Estimates, from a fitted model

For each compound: ML-estimated band gap [electronvolts]; ML-estimated highest Γ-point phonon frequency [cm^-1]; ML-estimated static dielectric constant; ML-estimated Debye temperature [K]; ML-estimated volume per atom V₀ [Å³ per atom]
Li2CdSiSe4, 2.82 461 8.3 235 23.6
Y0.66Ti0.34CuTe2, 0.34 241 20.7 209 25.4
Ir0.9Sb0.84Se0.94Te0.06, 0.97 252 22.3 302 19.78
Cr0.9Al0.1AgTe2, 0.16 268 19.8 153 25.1
Cd1.88Ta14.5Ir0.5O32, 1.08 859 29.0 365 12.47
chalcopyrite MgSiSb2, 1.37 356 12.4 246 29.2
ZrNiSb2MoO9, 2.31 883 20.6 352 13.78
In3Hg3P5Se8S12, 2.33 548 11.9 181 25.2
SeI6, 1.23 220 7.7 99.2 41.6
Hg2Se3Zn, 0.55 217 17.1 173 26.3
I(CuSe)3, 1.10 229 11.1 199 22.3
NiMo2S2N2, 0.64 735 19.2 402 12.64
GeCe2O4, 2.29 619 18.6 357 15.78
GdCoO3, 1.27 669 18.2 463 10.54
I13Li4Se4Sn, 1.25 304 10.5 126 35.4
CoSiSe3, 1.31 527 10.9 226 21.4